Estimated by a model fitted to DFT

ML-r2SCAN+rVV10 predicts that P6/mmm HfB₂(101̄1)/Pm3̄m TbHg(111) has a work of separation (WoS) of 2.9 J m⁻².
ML-r2SCAN+rVV10 predicts that R3̄m SrZrN₂(101̄4)/Pa3̄ SrN₂O₆(100) has a work of separation (WoS) of 0.6 J m⁻².
ML-r2SCAN+rVV10 gives Fd3̄m ZrW₂(111)/Fm3̄m LaMg₃(111) a work of separation (WoS) of 3.9 J m⁻².
ML-r2SCAN+rVV10 gives Pnma Cr₃C₂(101)/R3̄m PdCoO₂(011̄2) a work of separation (WoS) of 3.4 J m⁻².
ML-r2SCAN+rVV10 gives Cmcm ScGe(001) on I4/mcm Ir3Si(110) a work of separation (WoS) of 4.5 J m⁻².
ML-r2SCAN+rVV10 gives P3̄m1 HfTe₂(0001)/Fm3̄m Tl₂PtCl₆(111) (remark: this method failed a lab check: work of separation) a work of separation (WoS) of 0.3 J m⁻².
ML-r2SCAN+rVV10 gives Pbcn Mo₂C(101)/Pnma Rb₂ZnCl₄(001) (remark: this method failed a lab check: work of separation) a work of separation (WoS) of 0.8 J m⁻².
ML-r2SCAN+rVV10 gives Fd3̄m CoCr₂O₄(100)/Ibam SiSe₂(010) a work of separation (WoS) of 0.5 J m⁻².
ML-r2SCAN+rVV10 gives Fd3̄m SrPd₂(100)/Pnma Ni₂Ge(001) a work of separation (WoS) of 2.7 J m⁻².
ML-r2SCAN+rVV10 gives P4/mmm TiAl(101)/Pm3̄m CsPbF₃(100) (remark: this method failed a lab check: work of separation) a work of separation (WoS) of 1.1 J m⁻².
ML-r2SCAN+rVV10 gives Pm3̄m HfRu(100)/P6/mmm HfB₂(101̄1) a work of separation (WoS) of 4.5 J m⁻².
ML-r2SCAN+rVV10 predicts that P63/mmc BN(0001) on Pnnm RuP2(001) has a work of separation (WoS) of 0.5 J m⁻².
ML-r2SCAN+rVV10 predicts that I4₁md NbP(001)/P3̄m1 BaMg₂Bi₂(101̄1) (remark: this method failed a lab check: work of separation) has a work of separation (WoS) of 1.7 J m⁻².
ML-r2SCAN+rVV10 predicts that P6₃/mmc Mg(0001)/P6₃/mmc Ti₂GaN(101̄1) has a work of separation (WoS) of 1.8 J m⁻².
ML-r2SCAN+rVV10 gives Ce(111) bonded to Zr-terminated CaZrO₃(010) (remark: this method failed a lab check: a work of adhesion's change between two substrates) an interfacial cleavage energy of 1.7 J m⁻².
ML-r2SCAN+rVV10 predicts that Pm3̄m AuZn(100)/P6₃/mmc Os(0001) has a work of separation (WoS) of 3.7 J m⁻².